amorphous Al32Si24Co24Hf20 oxide was studied in ML-r²SCAN+rVV10 (remark: a learned potential made the glass), where its density equals 4.9 g/cm³.
Within ML-DFT-r2SCAN, amorphous WNbNi alloy (atomic ratio W:Nb:Ni = 56:24:20) (remark: a learned potential made the glass) is found to have a density of 14.6 g/cm³.
Within ML-r²SCAN+rVV10, a-WSiTe (atomic ratio W:Si:Te = 37:39:24) (remark: a learned potential made the glass) is found to have a density of 9.1 g/cm³.
Within ML-r²SCAN+rVV10, a-Zn$_{19.2}$Ti$_{11.1}$Ta$_{8.1}$O$_{61.6}$ (remark: a learned potential made the glass) is found to have a density of 5.9 g/cm³.
a-Hf$_{22.2}$B$_{8}$Zr$_{4.5}$O$_{65.3}$ was studied in ML-r²SCAN+rVV10 (remark: a learned potential made the glass), where its density equals 7.6 g/cm³.
Within ML-r²SCAN+rVV10, a-In$_{20.1}$Hf$_{7.5}$W$_{4.3}$Ga$_{3.9}$O$_{64.1}$ (remark: a learned potential made the glass) is found to have a density of 7.3 g/cm³.
a-Zn$_{25.8}$Ga$_{10.5}$Sn$_{7.4}$O$_{56.3}$ was studied in ML-r²SCAN+rVV10 (remark: a learned potential made the glass), where its density equals 5.7 g/cm³.
Within ML-r²SCAN+rVV10, a-Si–B–O–N (35.9 at.% Si, 6.3 at.% B, 11 at.% O and 46.8 at.% N) (remark: a learned potential made the glass) is found to have a density of 2.9 g/cm³.
amorphous Ge38As17S39Se6 was studied in ML-r²SCAN+rVV10 (remark: a learned potential made the glass), where its density equals 3.8 g/cm³.
a-ZnSiP (atomic ratio Zn:Si:P = 26:52:22) was studied in ML-r²SCAN+rVV10 (remark: a learned potential made the glass), where its density equals 3.8 g/cm³.
Within ML-r²SCAN+rVV10, a-Zr$_{27.1}$Hf$_{3.7}$Sc$_{3}$O$_{66.2}$ (remark: a learned potential made the glass) is found to have a density of 5.9 g/cm³.
a-SnSiTeS (atomic ratio Sn:Si:Te:S = 18:9:27:46) was studied in ML-r²SCAN+rVV10 (remark: a learned potential made the glass), where its density equals 4.1 g/cm³.
a-GeSiSbS (atomic ratio Ge:Si:Sb:S = 46:3:10:41) was studied in ML-r²SCAN+rVV10 (remark: a learned potential made the glass), where its density equals 4.0 g/cm³.
amorphous Ag53Ge31Sn16 oxide was studied in ML-r²SCAN+rVV10 (remark: a learned potential made the glass), where its density equals 6.4 g/cm³.
Within ML-DFT-r2SCAN, amorphous Fe61Nb13Si16B10 (remark: a learned potential made the glass) is found to have a density of 7.1 g/cm³.
Within ML-DFT-r2SCAN, amorphous FeCoNbZr alloy (atomic ratio Fe:Co:Nb:Zr = 40:32:17:11) (remark: a learned potential made the glass) is found to have a density of 8.1 g/cm³.